Surrogate-model predictions

monoclinic HfO2, complex of a single Mo atom replacing Hf and P at a site normally held by O at nearest-neighbour separation; ML-HSE06; binding energy (positive if they attract) (Mo_Hf(+2) + P_O(-1) → Mo_Hf–P_O(+1)) 1.74 eV
SiC, substitutional S on the C sublattice diffusing with a C vacancy [0], 4H; estimated r2SCAN; diffusion barrier 3.9 eV